# Output of a DFT surrogate for materials that may not exist (not calculations)

1. Nd₂O₇SbSc (Imma, No. 74): ML-r2SCAN+U (remark: without LO-TO splitting) top zone-centre optical mode 765 cm^-1
2. BiO₃₂P₈Sb₇ (Cm, No. 8): ML-DFT-r2SCAN (remark: without LO-TO splitting) top zone-centre optical mode 1228 cm^-1
3. Cs₂FeLi₂O₄ (P1̄, No. 2): ML-r2SCAN+U (remark: without LO-TO splitting) top zone-centre optical mode 723 cm^-1
4. HfO₄Pb₂ (P4₂/mbc, No. 135): ML-r2SCANh (remark: without LO-TO splitting) top zone-centre optical mode 672 cm^-1
5. SiPSe (C2): ML-DFT-r2SCAN (remark: without LO-TO splitting) top zone-centre optical mode 534 cm^-1
6. CaClH (P4/nmm, No. 129): ML-r2SCAN+rVV10 (remark: without LO-TO splitting) top zone-centre optical mode 1068 cm^-1
7. CrF₅Sc (R3̄m, No. 166): ML-r2SCAN+U (remark: without LO-TO splitting) top zone-centre optical mode 611 cm^-1
8. Co₃FeS₁₂Sr₆ (P1̄, No. 2): ML-r2SCAN+U (remark: without LO-TO splitting) top zone-centre optical mode 381 cm^-1
9. Zn2NCl (Pnma): ML-DFT-r2SCAN (remark: without LO-TO splitting) top zone-centre optical mode 734 cm^-1
10. C₂K₃LiN₄ (R3̄, No. 148): ML-DFT-r2SCAN (remark: without LO-TO splitting) top zone-centre optical mode 2076 cm^-1
11. CaO₇P₂Rh (Imma, No. 74): ML-DFT-r2SCAN (remark: without LO-TO splitting) top zone-centre optical mode 1179 cm^-1
12. CrO₃₃Ta₁₂ (C2, No. 5): ML-DFT-r2SCAN (remark: without LO-TO splitting) top zone-centre optical mode 1039 cm^-1
13. NiPb₂Pt₆Si₃Sr (R3̄m, No. 166): ML-DFT-r2SCAN (remark: without LO-TO splitting) top zone-centre optical mode 417 cm^-1
14. Au₂Fe₅La₈N₅ (I4̄m2, No. 119): ML-DFT-r2SCAN (remark: without LO-TO splitting) top zone-centre optical mode 570 cm^-1
15. Rb2Ba11As4O6 (Ima2): ML-r2SCAN+rVV10 (remark: without LO-TO splitting) top zone-centre optical mode 410 cm^-1
16. Ca₂In₉Y (P4/mmm, No. 123): ML-DFT-r2SCAN (remark: without LO-TO splitting) top zone-centre optical mode 184 cm^-1
17. AlPtSc (P6̄2m, No. 189): ML-DFT-r2SCAN (remark: without LO-TO splitting) top zone-centre optical mode 327 cm^-1
18. La2MgO4 (Cmce): ML-PBEsol+U (remark: without LO-TO splitting) top zone-centre optical mode 689 cm^-1
19. Mg3ZnSb4 (P21): ML-r2SCAN+rVV10 (remark: without LO-TO splitting) top zone-centre optical mode 250 cm^-1
20. Li₂S₅Sr₂Zr (C2/m, No. 12): ML-DFT-r2SCAN (remark: without LO-TO splitting) top zone-centre optical mode 412 cm^-1
21. FrYSe2 (R-3m): ML-r2SCAN+rVV10 (remark: without LO-TO splitting) top zone-centre optical mode 197 cm^-1
22. O₄SbSc (P2₁/c, No. 14): ML-DFT-r2SCAN (remark: without LO-TO splitting) top zone-centre optical mode 781 cm^-1
23. ordered CdTe₀.₅Se₀.₅ (R3m, No. 160): ML-r2SCAN+rVV10 (remark: without LO-TO splitting) top zone-centre optical mode 176 cm^-1
24. CaIn2C2 (P-3m1): ML-DFT-r2SCAN (remark: without LO-TO splitting) top zone-centre optical mode 682 cm^-1